Estimated by a model fitted to DFT

With ML-predicted hybrid DFT (HSE06), we obtain for a Cl dopant on an O site complexed with Cu at an interstitial site in argutite (GeO2) an E_b (Cl_O^+1 + Cu_i^+1 -> (Cl_O-Cu_i)^+2, positive if bound) of -0.1 eV.
With surrogate hybrid DFT (HSE06), we obtain for a Zr dopant on an Al site complexed with C at an interstitial site in sapphire (Al2O3) an E_b (E_F at midgap, positive if bound) of 0.93 eV.